We used a machine-learned model to estimate what the named method would give for every value below; these are not calculations or measurements. Some random noise has been added.

Density functional theory with ML-predicted HSE06 puts the pair binding energy for neutral pair from neutral constituents (> 0 is attractive) for a bismuth–bismuth defect pair (Bi_Ga–Bi_P) in 3C-gallium monophosphide at about 0.6 eV.
At the ML-predicted HSE06 level, the binding energy (positive if they attract) (between neutral defects) for the complex formed by the N interstitial and the C interstitial in wurtzite beryllium monoxide (P6₃mc, hexagonal) is 3.6 eV.
For the oxygen–hydrogen complex (O_i–H_As) in CuAu-I ordered InGaAs2 (an ordered alloy), the binding energy (neutral defects, isolated defects minus complex) expected from ML-predicted HSE06 is 1.89 eV.
Note on the nearest-neighbour pair of one hydrogen atom adsorbed on the sheet and a single iron atom replacing Te in 1L molybdenum ditelluride (remark: all defects neutral): defect-defect binding energy with ML-predicted HSE06 is about 1.8 eV.
Here the E_bind for neutral defects (> 0 is attractive) for a vacancy of Be next to interstitial Pt in wurtzite BeO (P63mc) is given by ML-predicted HSE06 as 11.8 eV.
Entry for Te on O's site next to interstitial Fe in hexagonal La2O3 (P-3m1): ML-predicted HSE06 pair binding energy (neutral pair from neutral constituents, positive = bound) = about 0.6 eV.
Turning to an extra molybdenum atom on the monolayer adjacent to substitutional tellurium on the Se site in 1L tungsten diselenide, the ML-predicted HSE06 neutral-pair binding energy (positive when the pair is more stable than its separate neutral parts) amounts to -0.8 eV.
ML-predicted HSE06 | scandium substituting for germanium complexed with iron at an interstitial site (Sc_{Ge}–Feᵢ) in rutile GeO₂ | Eb for neutral defects (positive if bound) | 3.71 eV
